Machine-learning estimates, not calculations

According to ML-r²SCAN+rVV10, P-4m2 HgCdTe2(112) [zincblende (110)] on P-6m2 GaSe(0001) has a work of separation (WoS) of 0.19 J/m2. At the ML-r²SCAN+rVV10 level, the FeNi₃(111)/TaO₂(101) interface shows a work of separation (WoS) of 2.91 J/m2. According to ML-r²SCAN+rVV10, the ScGe(111)/LiPd(101̄1) interface has a work of separation (WoS) of 2.14 J/m2. At the ML-r²SCAN+rVV10 level, the Ru₅Si₃(100)/Ag₃Sn(021) interface shows a work of separation (WoS) of 2.7 J/m2. According to ML-r²SCAN+rVV10, the cubic NbN(100)/SrTl(111) interface has a work of separation (WoS) of 1.21 J/m2. At the ML-r²SCAN+rVV10 level, the LaOBr(001)/InGaO₃(112̄0) interface shows a work of separation (WoS) of 0.46 J/m2. According to ML-r²SCAN+rVV10, the NiSb(101̄1)/TiTc(111) interface has a work of separation (WoS) of 3.79 J/m2. According to ML-r²SCAN+rVV10, Fm-3m Cu(100) on R-3c InF3(01-12) (remark: this method failed a lab check: work of separation) has a work of separation (WoS) of 1.04 J/m2. According to ML-r²SCAN+rVV10, Na(110)/tungsten carbide-type TaN(101̄0) (remark: this method has passed no lab check, and failed one on pairs that react) has an interfacial cleavage energy of 1.36 J/m2. At the ML-r²SCAN+rVV10 level, the RuB₂(100)/ScNi₂(111) interface shows a work of separation (WoS) of 4.46 J/m2. According to ML-r²SCAN+rVV10, Pm-3n Mo3Ge(100) on Fm-3m HoS(100) has a work of separation (WoS) of 2.03 J/m2. At the ML-r²SCAN+rVV10 level, the RhSi(100)/MgS(100) interface (remark: this method failed a lab check: work of separation) shows a work of separation (WoS) of 0.66 J/m2. At the ML-r²SCAN+rVV10 level, the cubic TaN(100)/PtGe₂(110) interface shows a work of separation (WoS) of 1.61 J/m2. At the ML-r²SCAN+rVV10 level, the Pd₇Se₄(100)/CaTiO₃(010) interface (remark: this method failed a lab check: work of separation) shows a work of separation (WoS) of 1.05 J/m2. According to ML-r²SCAN+rVV10, the Au(111)/Zr₅Si₃(0001) interface has a work of separation (WoS) of 3.61 J/m2. At the ML-r²SCAN+rVV10 level, the Zr₅Al₃C(101̄1)/SrAs(101̄0) interface (remark: this method failed a lab check: work of separation) shows a work of separation (WoS) of 2.1 J/m2.